formula & theory & remark & conduction offset (film less substrate) [eV] \\
\hline
film of tetragonal Sr$_{2}$TiO$_{4}$(001) on rhombohedral B$_{6}$P(10$\bar{1}$1) & ML-r2SCAN+rVV10 with HSE06 band edges & - & -0.64 \\
film of orthorhombic PbBi$_{2}$S$_{4}$(001) on rhombohedral AlF$_{3}$(01$\bar{1}$2) & ML-r2SCAN+rVV10 with HSE06 band edges & - & -3.50 \\
film of cubic SrSe(100) on rock-salt KF(100) & ML-r2SCAN+rVV10 with HSE06 band edges & - & -0.69 \\
film of cubic Rb$_{2}$Se(111) on cubic GeTe(110) & ML-r2SCAN+rVV10 with HSE06 band edges & - & 2.15 \\
film of cubic ZnGa$_{2}$O$_{4}$(111) on monoclinic HfO$_{2}$(111) & ML-r2SCAN+rVV10 with HSE06 band edges & - & -0.53 \\
film of monoclinic Cu$_{2}$GeS$_{3}$(010) on defect chalcopyrite ZnAl$_{2}$Se$_{4}$(100) & ML-r2SCAN+rVV10 with HSE06 band edges & - & -0.58 \\
film of trigonal Te(10$\bar{1}$0) on hexagonal WS$_{2}$(0001) & ML-r2SCAN+rVV10 with HSE06 band edges & - & -0.37 \\
Fdd2 Ba3P4(110) on F-43m NbRuSb(110) & ML-r2SCAN+rVV10 with HSE06 band edges & - & -0.12 \\
film of orthorhombic BaCO$_{3}$(100) on hexagonal GaS(0001) & ML-r2SCAN+rVV10 with HSE06 band edges & - & 3.19 \\
film of zinc-blende AlSb(110) on cubic AgBr(110), fit 2 & ML-r2SCAN+rVV10 with HSE06 band edges & - & 0.91 \\
film of orthorhombic PtF$_{4}$(010) on rhombohedral Al$_{2}$O$_{3}$(0001) & ML-r2SCAN+rVV10 with HSE06 band edges & - & -4.99 \\
P-3m1 ZrS2(0001) on R-3m GeSb2Te4(0001) & ML-r2SCAN+rVV10 with HSE06 band edges & - & -0.06 \\
film of half-Heusler YPtSb(110) on 2H-AgAlO$_{2}$(10$\bar{1}$0) & ML-r2SCAN+rVV10 with HSE06 band edges & - & 0.23 \\
F-43m GaAs(110) on Pm-3m CsCl(100) & ML-r2SCAN+rVV10 with HSE06 band edges & - & -2.52 \\
Fm-3m CaSe(100) on Fm-3m PbTe(100) & ML-r2SCAN+rVV10 with HSE06 band edges & - & 1.62 \\
film of cubic MgS(100) on SiO$_{2}$(100) (P4$_{1}$2$_{1}$2) & ML-r2SCAN+rVV10 with HSE06 band edges & - & -1.50 \\
film of orthorhombic LaAsTe(001) on orthorhombic KNbO$_{3}$(100) & ML-r2SCAN+rVV10 with HSE06 band edges & - & 0.56 \\
film of rhombohedral KNdTe$_{2}$(10$\bar{1}$4) on fluorite ThO$_{2}$(110), fit 2 & ML-r2SCAN+rVV10 with HSE06 band edges & 4f levels left out & -1.57 \\
I4/mmm Ca4Sb2O(001) on Pn-3m Cu2O(110), fit 2 & ML-r2SCAN+rVV10 with HSE06 band edges & - & 0.43 \\
film of hexagonal CdS(10$\bar{1}$0) on tetragonal PrOI(001) & ML-r2SCAN+rVV10 with HSE06 band edges & 4f levels left out & -1.68 \\
P-3m1 MgCl2(0001) on Cmce BaB2Se6(001) & ML-r2SCAN+rVV10 with HSE06 band edges & - & 1.42 \\
Fm-3m SrSe(100) on I-42d CuBS2(101) & ML-r2SCAN+rVV10 with HSE06 band edges & - & -0.23 \\
film of cubic LaAlO$_{3}$(110) on cubic KMgF$_{3}$(100) & ML-r2SCAN+rVV10 with HSE06 band edges & - & -1.95 \\
film of cubic GaP(110) on trigonal CaMg$_{2}$As$_{2}$(10$\bar{1}$1) & ML-r2SCAN+rVV10 with HSE06 band edges & - & -0.09 \\